Interstitial As (Asᵢ) diffusion in gallium(III) arsenide (space group F-43m, no. 216) (path: the easiest) was studied in ML-r2SCAN+rVV10 on a learned potential's paths, where its barrier height for migration equals 0.44 eV.
MgY₂Se₄ spinel was studied in ML-r2SCAN+rVV10 (remark: without LO-TO splitting), where its highest-frequency Γ mode without LO–TO splitting equals 271 cm^-1.
Within ML-DFT-r2SCAN, the (001) surface of Ni8Co13Sb8 (space group I-4m2) is found to have a surface energy per unit area of 0.72 J/m2.
Within an ML model of a dielectric-dependent hybrid with spin–orbit coupling, the LaGa₀.₇₅Sc₀.₂₅O₃/Ba₀.₅Ca₀.₅ZrO₃ heterojunction on a (001) PrScO₃ substrate (remark: this method failed a lab check) is found to have a valence band lineup (first layer measured from the second layer) of 0.53 eV.